| formula | symmetry | theory | result |
|---|---|---|---|
| Sc$_{4}$Bi$_{2}$SbSe | P$\bar{6}$m2, No. 187 | ML-r²SCAN | elastic stiffness C13 51 GPa |
| Rb$_{2}$HgCl$_{2}$F$_{2}$ | C2/m, No. 12 | ML-r²SCAN | r2SCAN band gap before spin-orbit correction 3.43 eV |